{"formula": "a-SiO₂/a-HfO₂ interface with Ga–Yb oxide interlayer (cation ratio 50:50)", "xc": "ML-r2SCAN meta-GGA", "remark": "a learned potential made the glass; this method failed a lab check; the HfO2 is largely crystalline", "change in threshold voltage [V]": -0.07}
{"formula": "Sr₄MgO₅", "sg": "I4/m, #87", "case": "Y-on-Sr substitution (Y_Sr)", "xc": "ML-r2SCAN with HSE06 band edges", "remark": "further charges may be stable", "(+1/0) defect level above the top of the valence band [eV]": 4.8}
{"formula": "AgBSi₃O₈", "sg": "P-1, #2", "case": "at 300 K", "xc": "ML-r2SCAN meta-GGA", "isotope-pure lattice thermal conductivity (LTC) [W/(m·K)]": 2.2}
{"formula": "PbSn0.75Ti0.25O3/Sr0.5Pb0.5SnO3 on Ca0.5Pb0.5HfO3(001)", "xc": "an ML model of a dielectric-dependent hybrid + SOC", "remark": "this method failed a lab check", "electron barrier from PbSn₀.₇₅Ti₀.₂₅O₃ into Sr₀.₅Pb₀.₅SnO₃ [eV]": -0.2}
{"formula": "uranium difluoride dioxide", "sg": "Pnma, #62", "case": "at 300 K", "xc": "ML-r2SCAN meta-GGA", "isotope-pure lattice thermal conductivity (LTC) [W/(m·K)]": 2.3}
{"formula": "V", "sg": "Im-3m", "case": "dilute Y solute", "xc": "ML-r2SCAN meta-GGA", "heat of solution ΔH_sol from the pure element [eV]": 2.6}
{"formula": "(010) BaIr₂Sn₂ surface", "sg": "P2₁/c, #14", "xc": "an ML model of the study of adsorption in HSE06+D4 (starting from r2SCAN's structures)", "CO adsorption energy (HSE06+D4) [eV]": -2.4}
{"formula": "RbCuF3", "sg": "I4/mcm", "xc": "ML-r2SCAN and HSE06", "high-frequency dielectric constant": 2.4}
{"formula": "Mn₂ZrAg₆", "sg": "C2/m, #12", "xc": "ML-r2SCAN meta-GGA", "predicted bandgap [eV]": 0.0}
{"formula": "amorphous Si59Ge26W15 oxide", "xc": "ML-r2SCAN+rVV10", "remark": "a learned potential made the glass", "E_form [eV atom⁻¹]": -2.5}
{"formula": "AlAs/In0.125Al0.875P on GaAs(001)", "xc": "ML-HSE06 + SOC", "remark": "this method failed a lab check", "hole barrier from AlAs into In₀.₁₂₅Al₀.₈₇₅P [eV]": 0.3}
{"formula": "P-3m1 Ag2F(10-10) on F-43m BeS(100)", "xc": "ML-r2SCAN+rVV10 with HSE06 band edges", "remark": "this method failed a lab check", "Schottky barrier to the conduction band [eV]": 2.8}
{"formula": "ordered K₀.₂₅Rb₀.₇₅H", "sg": "I4/mmm, #139", "xc": "ML-HSE06 hybrid DFT", "predicted bandgap [eV]": 3.8}
{"formula": "amorphous Ta61Y33Al6 oxide", "xc": "ML-r2SCAN meta-GGA", "remark": "a learned potential made the glass", "εs": 18}
{"formula": "YCu₂ScO₂Te₂", "sg": "P4mm, #99", "xc": "ML-r2SCAN meta-GGA", "remark": "without LO-TO splitting", "highest-frequency Γ mode without LO–TO splitting [cm^-1]": 490}
{"formula": "YCuOS", "sg": "R3m, #160", "xc": "ML-r2SCAN meta-GGA", "static relative permittivity": 15}